## Sr2UZnIrS2O15 (P-42m)
ML-r2SCAN results
estimated lowest direct bandgap: 0.7 eV